Values estimated by a neural network:

We ran ML-HSE06 on MgCdZnO3 (P6_1) and found that its electronic permittivity is 3.55.
We ran ML-r2SCAN with HSE06 band edges on a substitutional chlorine impurity at the oxygen site (ClO) in Li2Ca2(SO4)3 (Pbcn) (remark: further charges may be stable) and found that its transition level above valence band (+1/0) is 3.54 eV.
We ran ML-r2SCAN+U on Cu4Mo3O13 (Pmm2) and found that its formation energy is -1.43 eV per atom.
When CaFe3O3(OH)5·H2O (P-1) is calculated with ML-r2SCAN+rVV10, the hole mass is 5.6 m_e.
We ran ML-r²SCAN on the TiRu2O6(110) surface (P4_2/mnm) (from the bulk band edges) and found that its ionization energy is 6.13 eV.
We ran ML-HSE06 with spin–orbit coupling on the Al0.4375Ga0.5625As0.4375P0.5625/Cd0.0625Mg0.9375S0.6875Se0.3125 interface on a (001) Zn0.52Cd0.48Se substrate (remark: this method failed a lab check) and found that its electron barrier from the first layer into the second is 0.32 eV.
We ran ML-r2SCAN+rVV10 on amorphous Ta55Zr45 oxide (remark: a learned potential made the glass) and found that its Young's modulus is 111 GPa.
We ran ML-r2SCAN with HSE06 band edges on interstitial Bi in NdMoO4Br (P-1) (in the growth that favours it most) (remark: further charges may be stable) and found that its formation energy with Fermi level in mid gap is 2.34 eV.
When Ca(111) on Sr-ended SrHfO3(101) (orthorhombic perovskite structure) is calculated with ML-r2SCAN+rVV10 (remark: this method failed a lab check), the work of separation is 0.98 J/m².
We ran ML-r2SCAN+rVV10 on a BaGeF6(11-20)/trigonal SiO2(01-11) junction, coincidence cell 2 (remark: this method failed a lab check) and found that its work of separation is 1.08 J/m².
When melt-quenched amorphous In2O3–SiO2–ZnO (73.9 mol% In2O3, 17.4 mol% SiO2, 8.7 mol% ZnO) is calculated with ML-r2SCAN+rVV10 (remark: a learned potential made the glass), the density is 6.42 g/cm³.
We ran ML-r2SCAN+rVV10 on Ca2O(CN2) (P1) and found that its estimated band gap is 3.99 eV.
When the (10-10) surface of MgTi4N2S (P-6m2) is calculated with ML-r²SCAN, the work function is 3.65 eV.
When the VTe2/ML BiOCl junction is calculated with ML-r2SCAN+rVV10, the unrelaxed work of separation is 0.22 J/m².
When amorphous Si44P29Zr27 oxynitride with 40% N is calculated with ML-r²SCAN (remark: a learned potential made the glass), the static dielectric constant is 9.9.
When AuCuAl2S4 (I-42m) is calculated with ML-r²SCAN, the mean lattice thermal conductivity with one isotope of each element at 300 K by the Boltzmann equation in r2SCAN is 1.51 W/(m K).